Estimates for ideal, clean interfaces

compound & method & remark & interfacial work of separation [J/m²] \\
\hline
Pm-3m VRh₃(100) on top of P4₂/nmc hafnium oxide (100) & surrogate r2SCAN+rVV10 & this method failed a lab check: work of separation & 2.23 \\
lead(001)–lithium tantalate (11−20) (lithium niobate structure) interface & surrogate r2SCAN+rVV10 & this method failed a lab check: a work of adhesion's change between two substrates & 0.45 \\
I4/mcm Ta₅Ge₃(110) on top of Fd-3m LuRh₂(110) & surrogate r2SCAN+rVV10 & - & 4.94 \\
P4₂/mnm tantalum dioxide (100) on top of P6₃/mmc titanium(0001) & surrogate r2SCAN+rVV10 & - & 4.01 \\
4H SiC(0001)B on Fddd Ag2SeO4(001) & surrogate r2SCAN+rVV10 & - & 2.39 \\
P4/nmm BaHfN2(001) on C2/m Al2O3(100) & surrogate r2SCAN+rVV10 & - & 0.71 \\
P-3m1 SrMg₂Bi₂(0001) on top of P4/nmm lanthanum copper oxysulfide (101) & surrogate r2SCAN+rVV10 & - & 1.02 \\
Fm-3m lanthanum antimonide (100) on top of P4₂/mnm ruthenium dioxide (101) & surrogate r2SCAN+rVV10 & - & 1.63 \\